Formula	Symmetry	Functional	Remark	Result
interface between crystalline ScTiN2 and amorphous Al2O3	-	ML-r²SCAN	a learned potential made the glass	unrelaxed work of separation 1.33 J/m²
SiTeO	P21/c	ML-r2SCAN+rVV10, without spin-orbit coupling, over all directions	-	CBM effective mass 0.62 m_0